Neural-network predictions (not simulated directly)

[ML-r²SCAN+rVV10] FrBiTe2 in R-3m (remark: without LO-TO splitting): maximum zone-center phonon frequency (no LO-TO splitting) = 130 cm-1
[ML-r²SCAN+rVV10] interface between Li(110) and C49-structured TiSi2(001) (remark: this method failed a lab check): work of separation = 1.9 J/m²
[ML-r²SCAN with HSE06 band edges] Mo3S4 on GaN(000-1) (remark: this method failed a lab check): Schottky barrier height for electrons = 1.7 eV
[ML-r²SCAN+rVV10] stack of two La2GeI2 monolayers (remark: this method failed a lab check): work of separation = 0.20 J/m²
[ML-HSE06] CdSnTeCl6 in P2_1/c: predicted energy band gap = 2.6 eV
[ML-r²SCAN+U] Sr3Li2Fe12P9O41 in Imma (remark: without LO-TO splitting): maximum zone-center phonon frequency (no LO-TO splitting) = 1131 cm-1
[ML-r²SCAN with HSE06 band edges] PtZn on Ge(111) (remark: this method failed a lab check): Schottky barrier height for electrons = 0.7 eV
[ML-r²SCAN+rVV10] BaSrCaH4Br2 in P4/nmm, (101)-oriented surface: surface formation energy = 0.5 J/m²
[ML-r2SCAN] Mg9Ag2Sn2Pt5 in Pmc21: free-carrier plasma frequency = 4.7 eV
[ML-r²SCAN with HSE06 band edges] zinc-blende magnesium sulfide, Zn_Mg defect, in the growth that favours it most (remark: further charges may be stable): defect formation energy at mid-gap = 0.1 eV
[ML-r²SCAN+rVV10] amorphous Co85Sc15 oxide (remark: a learned potential made the glass): energy of formation ΔE_f = -2.0 eV/atom
[ML-r2SCAN] GdTaPt intermetallic in P4/nmm: bulk modulus = 130 GPa
[ML-r2SCAN] SrPbV2O8 (strontium lead vanadium oxide) in C2: predicted energy band gap = 2.2 eV
[ML-r²SCAN+U] SrCaO3 (strontium calcium oxide) in P2_1/m, at 300 K: lattice thermal conductivity κ_pure of isotopically pure material = 5 W/(m·K)
[ML-r2SCAN] ZnFe2Hg2Ge3N8 in Pmm2, (111)-oriented surface, from the bulk band edges: E_vac − E_VBM = 5.4 eV
[ML-r²SCAN with HSE06 band edges] Ca5Ag3 contact on CdSe(0001) (remark: this method failed a lab check): Schottky barrier height for electrons = -0.5 eV
[ML-r²SCAN+rVV10] amorphous Zr74H26 at 2.286 g/cm³ (remark: a learned potential made the glass): E-modulus = 86 GPa
[ML-r²SCAN and r²SCAN+rVV10] C9H24Ga2N2 in P2/c: high-frequency relative permittivity = 2.5
[ML-r²SCAN+rVV10] amorphous Ba50Fe27Ti23 oxide (remark: a learned potential made the glass): energy of formation ΔE_f = -3.0 eV/atom
[ML-HSE06] C13H20O5 in P2_1, (012)-oriented surface, from the bulk band edges: E_vac − E_VBM = 6.7 eV
[ML-r²SCAN+rVV10] Tb5Sn2Te5Se3 in Pba2, (100)-oriented surface: surface formation energy = 0.7 J/m²
[ML-r2SCAN] a-Au32Ni40P28 (remark: a learned potential made the glass): energy of formation ΔE_f = -0.2 eV/atom
[ML-r2SCAN] Sc12Si3Mo in Pnma: mean linear CTE at 300 K = 10 10⁻⁶/K
[ML-HSE06 with spin–orbit coupling] Zn0.625Mg0.375S0.875Te0.125/Si0.59375Ge0.40625 heterojunction, strained to GaAs (001) (remark: this method failed a lab check): E_v(Zn0.625Mg0.375S0.875Te0.125) - E_v(Si0.59375Ge0.40625) = -1.4 eV
[ML-r2SCAN] TiNb13N (titanium niobium nitride) in P4/nmm, (001)-oriented surface: surface formation energy = 2.1 J/m²
[ML-r²SCAN+rVV10 with HSE06 band edges] BeSnP2 in I-42d, Sb on Sn's site (remark: further charges may be stable): acceptor level (0/-) above E_v = 1.6 eV
[ML-r²SCANh] Pb2RhTaO6 (lead rhodium tantalum oxide) in Fm-3m (remark: without LO-TO splitting): maximum zone-center phonon frequency (no LO-TO splitting) = 835 cm-1
[ML-r2SCAN] Co7Cu8Ni2GePt in Cmc21: free-carrier plasma frequency = 4.3 eV
[ML-r²SCAN+rVV10] O12H14Cl4N2Pt in P-1: hole effective mass m_h* = 17 m0
[ML-r²SCAN+U] AgUF6 (silver uranium fluoride) in P-1: hole effective mass m_h* = 8 m0
[ML-r2SCAN] HfTaFeOs intermetallic in P-3m1: bulk modulus = 215 GPa
[ML-HSE06 with spin–orbit coupling] InAs/In0.1875Al0.8125As0.6875Sb0.3125 on GaSb(001) (remark: this method failed a lab check): E_c(In0.1875Al0.8125As0.6875Sb0.3125) - E_c(InAs) = 1.1 eV